formula	symmetry	method	phonon free energy at 600 K [meV per atom]
Zr30Mg5Se16S24	Cm, no. 8	ML-r2SCAN meta-GGA	-128
RuS2	Pa-3	ML-r2SCAN meta-GGA	-54
Tb2Mn(SO4)2(WO3)2	P-1	ML-r2SCAN meta-GGA	-36
Zr4P3S2N	P-1, no. 2	ML-r2SCAN meta-GGA	-92
In6Ca3Sr7RbAs13	P-1, no. 2	ML-r²SCAN+rVV10	-202
PdScSi	Pnma, no. 62	ML-r2SCAN meta-GGA	-126
Li3In4CuAg8Se16	C2	ML-r2SCAN meta-GGA	-210
HfAlYS4	Imma, no. 74	ML-r2SCAN meta-GGA	-123
Ti3Ni2Cu	Cmmm	ML-r2SCAN meta-GGA	-141
Ni8Sc2Zr2O15	Cmcm, no. 63	ML-r²SCAN+U	-42
half-Heusler BiRhZr	-	ML-r2SCAN meta-GGA	-174
WCo2	P63/mmc	ML-r2SCAN meta-GGA	-138